# Output of a DFT surrogate

ML-r²SCAN+rVV10 run on I4/mmm Pt2Si(101) on P-62m TaN(10-10) (remark: this method failed a lab check) finished: work of separation per unit area = 3.22 J/m²
ML-r²SCAN+rVV10 run on F-43m BeS(110) on P63/mmc MoTe2(0001) (remark: this method failed a lab check) finished: work of separation per unit area = 0.27 J/m²
ML-r²SCAN+rVV10 run on cubic ZrIr₃(100)/cubic ScSb(100) junction (remark: this method failed a lab check) finished: work of separation per unit area = 3.55 J/m²
ML-r²SCAN+rVV10 run on TiO₂(101) (P4₂/mnm)/rhombohedral MgPdF₆(011̄2) junction (remark: this method failed a lab check) finished: work of separation per unit area = 1.05 J/m²
ML-r²SCAN+rVV10 run on GaSe(0001) (P6₃/mmc)/cubic CaO(100) junction (remark: this method failed a lab check) finished: work of separation per unit area = 0.33 J/m²
ML-r²SCAN+rVV10 run on fcc Pt(110)/orthorhombic AlInN₂(010) [wurtzite (10-10)] junction (remark: this method failed a lab check) finished: work of separation per unit area = 2.89 J/m²
ML-r²SCAN+rVV10 run on orthorhombic Hf₃AlN(001)/cubic ZrRu(110) junction (remark: this method failed a lab check) finished: work of separation per unit area = 3.73 J/m²
ML-r²SCAN+rVV10 run on R-3m LiCoO2(0001) on P42/nmc HgI2(001) (remark: this method failed a lab check) finished: work of separation per unit area = 0.43 J/m²